Predictions of a model fitted to DFT for possibly hypothetical materials:

Calculations on a-Si33Ba2.4B2La2O33.4N27.3 with ML-r²SCAN+rVV10 (remark: a learned potential made the glass) yield a density of 3.1 g/cm3.
Calculations on Sr2Ir3RhSe8 (space group Pnma) with ML-HSE yield a predicted band-gap energy of 1.3 eV.